Estimated by a model fitted to DFT

* KI(110) [Fm-3m]/AlInAs2(112) [P-4m2] [zincblende (110)] stack: ML-estimated r2SCAN+rVV10 W_sep 0.26 J m⁻²
* YCo5(10-10) [P6/mmm]/MgF2(110) [P42/mnm] stack: ML-estimated r2SCAN+rVV10 (remark: this method failed a lab check: work of separation) W_sep 0.87 J m⁻²
* P6/mmm BaAg5(11-21) on P63/mmc Re(10-11): ML-estimated r2SCAN+rVV10 W_sep 2.74 J m⁻²
* ThO2(111) [Fm-3m]/ScAl3C3(0001) [P63/mmc] stack: ML-estimated r2SCAN+rVV10 W_sep 1.17 J m⁻²